Surrogate-model predictions for real and hypothetical materials (not calculations)

We ran ML-HSE06 on BaAg$_{2}$GeS$_{4}$ in Pmn2$_{1}$, orthorhombic and found that its optical reflectivity at photon energies below E$_{g}$ is 0.159.
When RuMnO$_{4}$ in Amm2, orthorhombic is calculated with ML-HSE06, the μ$_{0M}$ is 0.006 T.
When ZnSrGe (0001) in P6$_{3}$/mmc, hexagonal is calculated with ML-r²SCAN, the isotropic surface stress f (tensile positive) is -0.19 N/m.
When NbGa$_{3}$(001) [I4/mmm] on an AlGaAs$_{2}$(001) [P-4m2] [zincblende (100)] substrate is calculated with ML-r2SCAN+rVV10, the interface dipole is -0.02 eV.
We ran ML-r2SCAN+U on Ba3GeGa2O8 in P-3m1 and found that its estimated band gap volume deformation potential is -7.31 eV.
We ran ML-r²SCAN on Au$_{12}$Ga$_{4}$V$_{2}$Mn$_{3}$Ca in I4/mmm, tetragonal and found that its unsigned degree of spin polarisation at E$_{F}$ is 0.2 %.
When Rh$_{16}$Cu$_{4}$Sc$_{9}$Mg$_{3}$ in P3m1, trigonal is calculated with ML-r²SCAN (remark: probably metallic, and in good metals electrons carry most of the heat), the minimum lattice contribution to the thermal conductivity is 0.97 W m-1 K-1.
We ran ML-r2SCAN+U on GaAcO$_{3}$ in R-3c, rhombohedral and found that its phonon free energy at 600 K is -77 meV per atom.
We ran ML-r2SCAN+U shifted to the HSE06 gap on V$_{6}$Fe$_{4}$Be$_{3}$O$_{24}$ in P-1, triclinic and found that its birefringence at 589 nm is 0.062.
We ran ML-r2SCAN+rVV10 on Si$_{0.38}$B$_{0.33}$Te$_{0.29}$O$_{1.835}$ glass (remark: a learned potential made the glass) and found that its mean bond distance is 1.670 Å.
When Mg$_{2}$Ca$_{3}$Ga$_{2}$ in Cmmm, orthorhombic is calculated with ML-r²SCAN, the R(633 nm) is 63.9 %.
We ran ML-r2SCAN+U shifted to the HSE06 gap on Te2PtUO6 in P21/c and found that its birefringence at 589 nm is 0.240.